Estimated by a model fitted to DFT

| formula | case | method | result |
|---|---|---|---|
| hexagonal La2O3 | B_La-Cl_O pair | ML-predicted HSE06 | binding energy (positive if they attract) (B_La(+2) + Cl_O(+1) → B_La–Cl_O(+3)) 1.43 eV |
| β-Si3N4 | Ti atom at an interstitial site in charge state +3 | surrogate r2SCAN | rate-limiting migration barrier 0.74 eV |